{"compound": "ScCa2BSe5", "space_group": "Cmc2_1", "method": "ML-r²SCAN+rVV10 shifted to the HSE06 gap", "refractive index nc at 589 nm": 2.79}
{"compound": "CrCu2CaF8", "space_group": "C2/m", "method": "ML-r2SCAN", "logarithmic derivative of the magnetic moment with respect to volume": 0.08}
{"compound": "RuNaCs2Br6", "space_group": "P-3m1", "method": "ML-r²SCAN+rVV10 shifted to the HSE06 gap", "refractive index for 589 nm light polarised normal to the c axis": 1.99}
{"compound": "PaK2Na2Te4", "space_group": "C2/m", "method": "ML-r²SCAN+rVV10", "ΔHf (incl. SOC) [eV atom⁻¹]": -1.21}
{"compound": "SnZnCu2Te3S", "space_group": "Cm", "system": "absolute temperature 300 K", "method": "ML-r²SCAN+rVV10", "lattice thermal conductivity [W m⁻¹ K⁻¹]": 6.8}
{"compound": "VBiMoPbO8", "space_group": "Amm2", "method": "ML-r²SCAN+U", "elastic constant C66 [GPa]": 49.5}
{"compound": "Ga2IrSi2", "space_group": "C2/m", "method": "ML-r2SCAN", "spectral reflectance R(λ) at 550 nm [%]": 49.5}
{"compound": "TcCoO3", "space_group": "R32", "method": "ML-rev-vdW-DF2", "net spin moment [μB/atom]": 0.001}